compound & method & remark & effective work function [eV] \\
\hline
Hf on amorphous HfSiO4 & ML-DFT-r2SCAN & a learned potential made the glass; this method failed a lab check & 3.89 \\
ZrW on amorphous Al2O3 & ML-DFT-r2SCAN & a learned potential made the glass; this method failed a lab check & 3.68 \\
HfSiO$_4$ with a BePt overlayer & ML-DFT-r2SCAN & a learned potential made the glass; this method failed a lab check & 4.50 \\
HfO$_2$ with a Ni$_3$Mo overlayer, with 7 O/nm² at the interface & ML-DFT-r2SCAN & a learned potential made the glass; this method failed a lab check & 5.13 \\
Ta3Rh on amorphous HfO2 & ML-DFT-r2SCAN & a learned potential made the glass; this method failed a lab check & 3.79 \\
ZnY on amorphous HfO2 & ML-DFT-r2SCAN & a learned potential made the glass; this method failed a lab check & 3.32 \\
crystalline WYC2 on amorphous HfO2 & ML-DFT-r2SCAN & a learned potential made the glass; this method failed a lab check & 3.83 \\
ZrO$_2$ with a crystalline Os overlayer & ML-DFT-r2SCAN & a learned potential made the glass; this method failed a lab check & 4.56 \\
HfSiO$_4$ with a RuHf$_3$ overlayer & ML-DFT-r2SCAN & a learned potential made the glass; this method failed a lab check & 3.93 \\
HfSiO$_4$ with a crystalline Pt$_3$Zr overlayer & ML-DFT-r2SCAN & a learned potential made the glass; this method failed a lab check & 4.75 \\
largely disordered SrMo on amorphous HfSiO4 & ML-DFT-r2SCAN & a learned potential made the glass; this method failed a lab check & 3.61 \\
HfSiO$_4$ with a crystalline Be overlayer & ML-DFT-r2SCAN & a learned potential made the glass; this method failed a lab check & 4.34 \\
SiO$_2$ with a largely disordered CrHf overlayer & ML-DFT-r2SCAN & a learned potential made the glass; this method failed a lab check & 3.55 \\
ZrO$_2$ with a crystalline NbAlN$_2$ overlayer, with 7 O/nm² at the interface & ML-DFT-r2SCAN & a learned potential made the glass; this method failed a lab check & 4.42 \\
HfO$_2$ with a PtSi overlayer, with 4.5 O/nm² at the interface & ML-DFT-r2SCAN & a learned potential made the glass; this method failed a lab check & 4.40 \\
Al$_2$O$_3$ with a Zr$_3$Tc overlayer & ML-DFT-r2SCAN & a learned potential made the glass; this method failed a lab check & 3.65 \\